# Predictions of a model fitted to DFT for materials that may not exist

Calculations on a missing Cu atom (V_Cu) in Cu2SO3 [P21/c] (defect formation energy minimized over growth conditions) with ML-r2SCAN with HSE06 band edges (remark: further charges may be stable) yield a formation energy for E_F in the middle of the band gap of -0.48 eV.